Within ML-r2SCAN+rVV10, Pt(100) [Fm-3m] grown on YH2(110) [Fm-3m] (remark: this method failed a lab check) is found to have a work of separation of 3.66 J/m².
Within ML-r2SCAN with HSE06 band edges, Na_Ca in calcium sulphide [Fm-3m, No. 225] (remark: further charges may be stable) is found to have a transition level above valence band (0/-1) of 0.40 eV.
the In0.625Al0.25Ga0.125P/In0.0625Al0.8125Ga0.125As heterojunction, pseudomorphic on Al0.0625Ga0.9375As(110) was studied in ML-HSE06 + SOC (remark: this method failed a lab check), where its electron barrier from the first layer into the second equals -0.04 eV.
a-Ge29Te17S54 was studied in ML-r2SCAN+rVV10 (remark: a learned potential made the glass), where its formation energy equals -0.20 eV/atom.